# Predictions of a model fitted to DFT

* cubic Sc₄C₃ (100) with a stannite Cu₂CdSnTe₄ (101) overlayer: ML-r2SCAN+rVV10 (remark: this method failed a lab check) work of separation (WoS) 1.91 J m⁻²
* trigonal Li₂CeP₂ (0001) with a body-centered tetragonal indium (101) overlayer, lattice match 2: ML-r2SCAN+rVV10 (remark: this method failed a lab check) work of separation (WoS) 0.79 J m⁻²
* CaFe2O4-type strontium yttrium oxide (001) with a cubic PdCu₃ (110) overlayer: ML-r2SCAN+rVV10 (remark: this method failed a lab check) work of separation (WoS) 1.46 J m⁻²
* hexagonal molybdenum ditelluride (0001) with a tetragonal MnPd (110) overlayer, lattice match 2: ML-r2SCAN+rVV10 (remark: this method failed a lab check) work of separation (WoS) 1.05 J m⁻²
* rutile iridium oxide (100) with a cubic TmAu (100) overlayer, lattice match 2: ML-r2SCAN+rVV10 (remark: this method failed a lab check) work of separation (WoS) 6.19 J m⁻²
* trirutile magnesium antimonate (100) with a hexagonal PtSn (10-10) overlayer: ML-r2SCAN+rVV10 (remark: this method failed a lab check) work of separation (WoS) 1.20 J m⁻²
* 4H silicon carbide (11-20) with a cubic barium zirconate (100) overlayer: ML-r2SCAN+rVV10 (remark: this method failed a lab check) work of separation (WoS) 2.60 J m⁻²
* rhombohedral CaGa₂As₂ (10-14) with a cubic indium arsenide (110) overlayer: ML-r2SCAN+rVV10 (remark: this method failed a lab check) work of separation (WoS) 0.77 J m⁻²
* antiperovskite potassium auride oxide (110) with a cubic TiRu (110) overlayer: ML-r2SCAN+rVV10 (remark: this method failed a lab check) work of separation (WoS) 0.83 J m⁻²
* P42/mnm SnO2(101) on Fdd2 PdF4(110): ML-r2SCAN+rVV10 (remark: this method failed a lab check) work of separation (WoS) 1.51 J m⁻²
* triclinic calcium pyrovanadate (100) with a cubic zirconium nitride (100) overlayer: ML-r2SCAN+rVV10 (remark: this method failed a lab check) work of separation (WoS) 1.51 J m⁻²
* cubic lead sulfide (110) with a fcc aluminum (100) overlayer: ML-r2SCAN+rVV10 (remark: this method failed a lab check) work of separation (WoS) 0.83 J m⁻²
* tetragonal zinc germanium phosphide (110) with a cubic strontium fluoride (111) overlayer: ML-r2SCAN+rVV10 (remark: this method failed a lab check) work of separation (WoS) 0.61 J m⁻²
* Fd-3m MgSc2S4(110) on P63mc CdSe(11-20): ML-r2SCAN+rVV10 (remark: this method failed a lab check) work of separation (WoS) 0.53 J m⁻²
* cubic cesium tellurium chloride (100) with a cubic sodium bromide (100) overlayer, lattice match 3: ML-r2SCAN+rVV10 (remark: this method failed a lab check) work of separation (WoS) 0.14 J m⁻²
* Fddd RuGa2(001) on R3c BaB2O4(11-20): ML-r2SCAN+rVV10 (remark: this method failed a lab check) work of separation (WoS) 0.82 J m⁻²